Every entry in this file is a machine-learned estimate of what the listed functional would return, not a calculated or measured result. Some random noise has been added.

Property: relaxed separation work; system: Sn(100) on NbC(001) (rock salt structure) with Al at a coverage of 2/3 ML between them (remark: this method has passed no lab check, and failed one on pairs that react); ML-estimated r2SCAN+rVV10 value: about 1.60 J/m2.
Based on ML-estimated r2SCAN, the interfacial segregation energy for interstitial Au sitting between the Lu (hcp) film and the SiGe(110) surface (remark: an idealized interface) is estimated at -3.26 eV.
The binding energy (drop in energy from two distant neutral defects to one neutral pair) for a defect pair in BAs with a single F atom replacing As next to F occupying one As site, according to ML-estimated HSE06, is about 1.35 eV.
Using ML-estimated r2SCAN+rVV10, we find that the relaxed film-substrate work of separation for Ni(111) on AlN(10-10) (wurtzite structure) with an amount of N equivalent to 0.12 ML trapped beneath the film (remark: this method failed its lab check) is about 2.2 J/m2.
With the ML-estimated r2SCAN functional, the segregation energy per dopant atom for Te occupying one Si site at the Si(111) face beneath a layer of ScPd3 (remark: an idealized interface) works out to -1.56 eV.
The interfacial work of separation for an interface holding 8.0e14 P atoms per square centimetre between Pd(001) and β-silicon nitride-type Si3N4(0001) (remark: not checked against measurements), according to ML-estimated r2SCAN, is 0.65 J/m².
